- SrSn5O11 (No. 49): ML-r²SCANh ion-clamped dielectric constant 3.64
- CaTaSbO6 (No. 33): ML-r2SCAN meta-GGA optical dielectric constant calculated with r2SCAN 4.09
- SnTeF2 (No. 29): ML-r²SCAN and r²SCAN+rVV10 ion-clamped dielectric constant 5.68
- Ca7Mg3Te8S2 (No. 78): ML-r²SCAN and r²SCAN+rVV10 ion-clamped dielectric constant 5.94
- Li3GaO4 (Pmn21): ML-HSE06 hybrid DFT ion-clamped dielectric constant 2.71
- LiBa2GaO4 (No. 11): ML-HSE06 hybrid DFT ion-clamped dielectric constant 3.49
- Tl2NaRhF6 (No. 4): ML-r2SCAN meta-GGA ion-clamped dielectric constant 3.13
- LiAgGa2S4 (No. 82): ML-HSE06 hybrid DFT ion-clamped dielectric constant 5.08